- Ga$_{2}$S$_{3}$ (P2$_{1}$/c): ML-r²SCAN static dielectric constant κ 8
- tetragonal PbTiO$_{3}$(210)/Li$_{2}$S(110) interface: ML-r2SCAN+rVV10 (remark: this method failed a lab check) interface separation energy 1.2 J m⁻²
- MgB$_{4}$(100)/BaSnO$_{3}$(110) interface, coincidence cell 3: ML-r2SCAN+rVV10 (remark: this method failed a lab check) interface separation energy 1.7 J m⁻²
- La2GaAg3F12 (P1): ML-r²SCAN CBM effective mass 0.6 m_e
- TaAgS$_{3}$ (Pnma), tantalum self-interstitial (Ta$_{\mathrm{i}}$), optimal growth conditions for forming the defect: ML-r2SCAN+rVV10 with HSE06 band edges (remark: further charges may be stable) defect formation energy E^f for a mid-gap Fermi level 2.0 eV
- Zr2NiRh (P21/m): ML-r²SCAN plasma energy ħω_p 3.7 eV
- CdBeSe2 (I-42d), Be vacancy, in the growth that favours it most: ML-r2SCAN+rVV10 with HSE06 band edges (remark: further charges may be stable) defect formation energy E^f for a mid-gap Fermi level 0.9 eV
- EuCd₂As₂ (Cmmm, No. 65): ML-HSE06 predicted VBM–CBM gap 0.2 eV